Estimates, from a fitted model

For each compound: ML-estimated energy gap [eV]; ML-estimated static relative permittivity; ML-estimated average atomic volume [Å³ per atom]; ML-estimated Debye temperature θ_D [kelvin]; ML-estimated thermal conductivity k [W/(m K)]
Si0.15P0.85 = 1.0 11.8 19.50 366 8.7
Sr₀.₀₅Ba₀.₉₅CuSeF = 3.0 12.0 20.4 256 1.31
RbIn₂CuSe₄ = 1.4 10.3 28.7 180 0.92
As₀.₅Sb₀.₅SI = 1.9 44.2 29.1 152 0.87
Zn(LaS₂)₂ = 2.7 17.9 23.2 282 1.38
Ag₅Te₃ = 0.33 19.4 23.8 153 0.61
GdCu₃H₆Br₃O₆ = 2.4 7.4 13.04 274 2.03
VFe(SeO₄)₂ = 2.1 17.2 13.05 362 2.16
BiISe₀.₆₃S₀.₃₇ = 1.3 39.2 31.3 131 0.58
MgRb₂Cl₄ = 7.5 6.3 28.7 222 1.13
ZrIr₀.₉Rh₀.₁Sb = 1.8 20.3 20.5 301 6.9
LaIn3Se6 = 1.1 22.5 26.4 207 0.58
Cs₂NaAg₆P₃S₁₂ = 2.9 9.0 23.7 209 0.342
Ba₃B₀.₁₉P₁.₈₁S₆ = 3.0 10.9 26.9 216 0.94
Mg₀.₈Co₂.₂O₄ = 1.8 9.4 9.55 581 11.5
Ga₂HgO₀.₁S₃.₉ (I-4) = 2.8 11.2 22.2 244 1.37
NiK₁₂Cl₂O₆ = 2.0 7.6 25.0 253 1.35
Tl₃CuV₂Se₁₂ = 0.8 18.5 25.8 159 0.62
Bi₀.₈₁Sb₁.₁₉Te₃ = 0.15 179 32.5 164 1.21
Ba1.8AlHg0.2BiTe5 = 1.0 24.7 35.3 158 0.392
CsC₀.₉₆Zr₀.₀₄Br₃ = 2.5 6.0 34.0 109 0.53
Ti₀.₉₄Sb₀.₀₆O₂ = 3.2 61 10.88 678 5.2
Sr₂Ti₄O₉F₂ = 3.1 44.5 12.27 488 2.20
Ti₀.₉Sn₀.₁O₂ = 3.2 61 10.72 701 4.88